Estimates from a network trained on simulations for materials that may not exist (not calculations)

* La$_{2}$RhSn$_{3}$ (Fmmm, no. 69): ML-DFT-r2SCAN Im ε$_{inter}$ at ħω = 1.25 eV 22.8
* Zn$_{2}$InPd$_{2}$ (Cmcm, no. 63): ML-DFT-r2SCAN Im ε$_{inter}$ at ħω = 1.25 eV 12.1
* V$_{5}$Mo$_{2}$Al$_{2}$ (P$\bar{1}$, no. 2): ML-DFT-r2SCAN Im ε$_{inter}$ at ħω = 1.25 eV 41.3
* Cu2ZnAlSe4 (I-4): ML-r²SCAN+rVV10 Im ε$_{inter}$ at ħω = 1.25 eV 1.26